Machine-learning estimates, not calculations

We ran estimated r²SCAN+rVV10 on MgAu (110)/Ta (100) and found that its W_sep is 2.93 J/m2.
We ran estimated r²SCAN+rVV10 on Th (111)/Ti2AlN (0001) and found that its W_sep is 3.23 J/m2.
We ran estimated r²SCAN+rVV10 on Ba3SnO (100)/CuAl (10-1) and found that its W_sep is 1.73 J/m2.
When HfTe2 (0001)/CaS (100) is calculated with estimated r²SCAN+rVV10 (remark: this method failed a lab check: work of separation), the W_sep is 0.33 J/m2.